Surrogate-model predictions

{"formula": "4H-carborundum", "case": "Ge_C–Si_i center", "xc": "ML-estimated DFT-HSE06", "pair binding energy (Fermi level at the conduction band minimum, positive = bound) [eV]": 0.05}
{"formula": "β-gallium sesquioxide", "sg": "C2/m", "case": "Ni_Ga–Ga_i center", "xc": "ML-DFT-HSE06", "pair binding energy (neutral defects, positive = bound) [eV]": 3.71}
{"formula": "HfO2 (hafnium(IV) oxide)", "sg": "Pca21", "case": "C_O–W_Hf center", "xc": "estimated DFT-HSE06", "pair binding energy (Fermi level in the middle of the gap, positive = bound) [eV]": 2.72}
{"formula": "α-quartz silicon(IV) oxide", "case": "F_O–O_i center", "xc": "ML-DFT-HSE06", "pair binding energy (F_O⁺ + O_i²⁻ → (F_O–O_i)⁻, positive = bound) [eV]": 5.5}
{"formula": "C", "sg": "Fd-3m", "case": "Ga on C's site next to interstitial Cu", "xc": "estimated DFT-HSE06", "pair binding energy (neutral defects, positive = bound) [eV]": 4.19}
{"formula": "alpha-Al2O3", "sg": "R-3c", "case": "Mg on Al's site next to Sn on Al's site", "xc": "estimated DFT-HSE06", "pair binding energy (neutral defects, positive = bound) [eV]": 5.82}
{"formula": "wurtzite gallium mononitride", "case": "Li_i–O_i center", "xc": "ML-predicted DFT-HSE06", "pair binding energy (Fermi level in the middle of the gap, positive = bound) [eV]": 0.55}